Machine-learning estimates, not calculations

Formula, Symmetry, Case, Functional, Remark, Result
hafnon (hafnium orthosilicate), -, antimony–silver complex (Sb_Hf–Ag_Hf), ML-estimated HSE06, -, "E_bind (Ag_Hf³⁻ + Sb_Hf⁻ -> (Ag_Hf-Sb_Hf)⁴⁻, isolated defects minus complex) -0.57 eV"
c-boron nitride, -, nickel–beryllium complex (Niᵢ–Be_B), surrogate HSE06, shallow levels aren't counted, (0/+) charge transition level above the VBM 1.8 eV
CuAu-I ordered InGaAs₂, "P4̄m2, no. 115", "tantalum–scandium complex (Ta_In–Sc_In), chemically ordered alloy", ML-predicted HSE06, -, "E_bind (neutral pair from neutral constituents, isolated defects minus complex) 0.02 eV"
wurtzite GaN, P63mc, interstitial F next to interstitial N, ML-predicted HSE06, shallow levels aren't counted, (0/+) charge transition level above the VBM 1.12 eV
alpha-quartz silicon dioxide, -, silicon–phosphorus complex (Siᵢ–P_Si), ML-HSE06, -, "E_bind (P_Si⁻ + Siᵢ⁰ -> (P_Si-Siᵢ)⁻, isolated defects minus complex) 2.58 eV"
bixbyite indium sesquioxide, "Ia3̄, no. 206", "zirconium hopping between interstitial positions, charge state +2", surrogate r²SCAN, -, migration barrier 1.74 eV
diamond-cubic germanium, -, tin–silicon complex (Sn_Ge–Si_Ge), estimated HSE06, -, "E_bind (Fermi energy at the valence band edge, isolated defects minus complex) 0.01 eV"
β-trisilicon tetranitride, -, chromium–vacancy complex (Crᵢ–V_Si), surrogate HSE06, -, "E_bind (neutral pair from neutral constituents, isolated defects minus complex) 7.86 eV"